Machine-learning estimates, not calculations

Calculations on monoclinic Pt$_{3}$Si(10$\bar{1}$)/cubic Cu$_{3}$TaS$_{4}$(110) with ML-estimated r2SCAN+rVV10 (remark: this method failed a lab check: work of separation) yield a work of separation W$_{sep}$ of 1.25 J/m2.

With ML-estimated r2SCAN+rVV10, we obtain for orthorhombic Zr$_{3}$AlN(001)/cubic AlP(111)B (remark: this method failed a lab check: work of separation) a work of separation W$_{sep}$ of 2.4 J/m2.

Calculations on MoSi2-type TaNi$_{2}$(001)/sodalite-type Ca$_{4}$Al$_{6}$O$_{13}$(100) with ML-estimated r2SCAN+rVV10 (remark: this method failed a lab check: work of separation) yield a work of separation W$_{sep}$ of 1.68 J/m2.

Calculations on P63/mmc Ru(0001) on Pnma Cr3C2(001) with ML-estimated r2SCAN+rVV10 yield a work of separation W$_{sep}$ of 5.31 J/m2.

With ML-estimated r2SCAN+rVV10, we obtain for fcc Ag(100)/orthorhombic V$_{3}$B$_{4}$(001) a work of separation W$_{sep}$ of 3.52 J/m2.

Calculations on rock-salt TbN(100)/wolframite InNbO$_{4}$(010) with ML-estimated r2SCAN+rVV10 yield a work of separation W$_{sep}$ of 1.93 J/m2.

With ML-estimated r2SCAN+rVV10, we obtain for CsCl-type PrCd(111)/cubic YIr$_{2}$(111) a work of separation W$_{sep}$ of 4.06 J/m2.

Calculations on A15 Cr$_{3}$Si(111)/hexagonal ZnO(10$\bar{1}$0) with ML-estimated r2SCAN+rVV10 (remark: this method failed a lab check: work of separation) yield a work of separation W$_{sep}$ of 3.07 J/m2.

Calculations on cubic LaTe(100)/cubic NaBr(100) with ML-estimated r2SCAN+rVV10 (remark: this method failed a lab check: work of separation) yield a work of separation W$_{sep}$ of 0.31 J/m2.

Calculations on Pm-3m Sr3SnO(100) on Pm-3m MgAu(100) with ML-estimated r2SCAN+rVV10 yield a work of separation W$_{sep}$ of 1.74 J/m2.

Calculations on hexagonal TiB$_{2}$(10$\bar{1}$2)/tetragonal Ba$_{2}$HfS$_{4}$(001) with ML-estimated r2SCAN+rVV10 (remark: this method failed a lab check: work of separation) yield a work of separation W$_{sep}$ of 1.42 J/m2.

Calculations on orthorhombic YGe(001)/cubic MgAu(110) with ML-estimated r2SCAN+rVV10 yield a work of separation W$_{sep}$ of 1.6 J/m2.

Calculations on cubic LuPd(110)/orthorhombic FeP$_{2}$(001) with ML-estimated r2SCAN+rVV10 (remark: this method failed a lab check: work of separation) yield a work of separation W$_{sep}$ of 3.32 J/m2.

Calculations on R-3m MoB2(10-14) on I4/mcm Ta2Si(211) with ML-estimated r2SCAN+rVV10 yield a work of separation W$_{sep}$ of 3.96 J/m2.

With ML-estimated r2SCAN+rVV10, we obtain for P63/mmc Tm(10-11) on Cmcm Ca3VN3(001) (remark: this method failed a lab check: work of separation) a work of separation W$_{sep}$ of 2.13 J/m2.

Calculations on P63/mmc Mg(10-10) on I4/mmm NbGa3(001) with ML-estimated r2SCAN+rVV10 yield a work of separation W$_{sep}$ of 2.23 J/m2.

With ML-estimated r2SCAN+rVV10, we obtain for CaCu5-type ThIr$_{5}$(11$\bar{2}$1)/orthorhombic GaO$_{2}$H(100) (remark: this method failed a lab check: work of separation) a work of separation W$_{sep}$ of 1.13 J/m2.

With ML-estimated r2SCAN+rVV10, we obtain for cubic AuZn(100)/orthorhombic ZrPtGe(100) a work of separation W$_{sep}$ of 3.47 J/m2.

With ML-estimated r2SCAN+rVV10, we obtain for hcp Tl(10$\bar{1}$1)/hexagonal CaAgAs(10$\bar{1}$0) (remark: this method failed a lab check: work of separation) a work of separation W$_{sep}$ of 1.2 J/m2.

With ML-estimated r2SCAN+rVV10, we obtain for trigonal SiTe$_{2}$(0001)/monoclinic As$_{2}$S$_{3}$(010) (remark: this method failed a lab check: work of separation) a work of separation W$_{sep}$ of 0.22 J/m2.

Calculations on Pm-3m Ti3InN(100) on I-42d MgGeP2(101) with ML-estimated r2SCAN+rVV10 (remark: this method failed a lab check: work of separation) yield a work of separation W$_{sep}$ of 2.6 J/m2.

With ML-estimated r2SCAN+rVV10, we obtain for P-6m2 ZrTe(10-10) on P4/nmm NaMgAs(001) (remark: this method failed a lab check: work of separation) a work of separation W$_{sep}$ of 0.34 J/m2.

Calculations on tetragonal TiAl$_{3}$(112)/cubic YSe(100) with ML-estimated r2SCAN+rVV10 yield a work of separation W$_{sep}$ of 1.41 J/m2.

Calculations on L12 NbIr$_{3}$(110)/tetragonal FePt(100) with ML-estimated r2SCAN+rVV10 yield a work of separation W$_{sep}$ of 6.61 J/m2.